Compound, Symmetry, System, Theory, Remark, Result
La3Hf2ZnIrPd, P-6m2, -, ML-r2SCAN, -, shear modulus 20.9 GPa
amorphous (In0.77Ga0.23)2O3, -, -, ML-r2SCAN, a learned potential made the glass, low-frequency dielectric constant 15.3
Y3N2, R-3m, -, ML-r²SCAN+rVV10, without LO-TO splitting, top zone-centre optical mode 459 cm-1
Pd(111)/HfO2(110) (polar orthorhombic hafnia type) stack, -, -, ML-r²SCAN+rVV10, this method failed a lab check, work of separation 1.68 J/m²
ErAl2SbSe6, P-3m1, -, ML-HSE06, 4f levels left out, estimated VBM–CBM gap 1.64 eV
TcC, Pm-3m, -, ML-r2SCAN, -, average linear thermal expansivity at T = 300 K 5.8 ppm/°C
ZnSiF6, R-3, -, ML-HSE06, -, optical permittivity ε_opt 2.04
ScAsO4, P3_121, temp. 300 K, ML-r2SCAN, -, lattice thermal conductivity without isotope scattering 2.02 W/(m K)
amorphous SiO2/HfO2 interface modified by an oxide layer of 50 at.% Pr and 50 at.% P on a cation basis, -, -, ML-r2SCAN, a learned potential made the glass; this method failed a lab check; the HfO2 is largely crystalline, ΔVT -0.463 V
Sc5MgSb6, C2/m, (100) surface, ML-r²SCAN+rVV10, -, surface energy per unit area 0.77 J/m²
V2O5, Pbam, -, ML-r2SCAN, -, formation energy -2.44 eV atom⁻¹
CaZn2Al5, Immm, -, ML-r2SCAN, -, shear modulus 38.1 GPa